Estimates, from a fitted model

For each compound: ML-estimated forbidden gap [eV]; ML-estimated thermal conductivity λ [W m⁻¹ K⁻¹]; ML-estimated energy of formation [eV/atom]
PrCl0.03Br2.97, 4.70 0.64 -2.32
SnS0.3Se1.7, 1.30 3.2 -0.45
In1.2Al0.8HgSe4, 1.86 0.9 -0.66
Tb4AlSbTe9, 0.64 0.56 -1.17
Ca2SrAs2, 1.88 3.4 -1.33
KMgCl, 2.16 12 -1.33
NdCrN3 (Pnma, #62), 0.99 6.3 -0.98
Nb2Tl3I3Br10, 1.76 0.41 -0.91
CaSnGeO5, 4.44 4.3 -2.41
In3AuS5, 1.68 1.5 -0.59
Sr6Ga3N7, 1.98 2.5 -0.80
BaAg2Ge0.94Si0.06Se4, 1.56 0.47 -0.81
Os0.46Ru0.54AsS (P2_1/c, #14), 1.13 11 -0.52
BaZnSe2, 2.68 1.1 -1.59
Eu2Cl3N, 2.16 2.0 -2.22
Tb4GaBiS9 (Aea2, #41), 2.07 0.79 -1.74